Estimates for ideal, clean interfaces

CuGaTe2(110)/SiC(110) [F-43m] junction by surrogate r2SCAN+rVV10 -> work of separation 1.5 J/m²
Fm-3m Co2MnSi(111) on P-3m1 Nd2O2Se(0001) by surrogate r2SCAN+rVV10 (remark: this method failed a lab check: work of separation) -> work of separation 2.3 J/m²
Imma SiB3(010) on Fm-3m BaF2(110) by surrogate r2SCAN+rVV10 -> work of separation 1 J/m²
InSiTe3(0001)/Ba4Ta2O9(0001) junction by surrogate r2SCAN+rVV10 -> work of separation 0.4 J/m²